compound & space group & theory & Debye velocity [km/s] \\
\hline
La16Si2Sb2P8S7 & Cm & ML-r²SCAN & 3.12 \\
Ga$_{5}$HfSc & No. 62 & ML-r²SCAN & 2.83 \\
Na2MgGeS4 & I-42m & ML-r²SCAN & 2.69 \\
Mn$_{2}$AuMgY & No. 156 & ML-r²SCAN & 2.55 \\
Al$_{8}$GaNb$_{3}$ & No. 71 & ML-r²SCAN & 5.09 \\
YSb3O9 & Cmcm & ML-r²SCAN & 4.02 \\
Ca2Gd3V2O11 & P-6m2 & ML-r²SCAN & 3.57 \\
RhTi$_{2}$Hf & No. 71 & ML-r²SCAN & 3.01 \\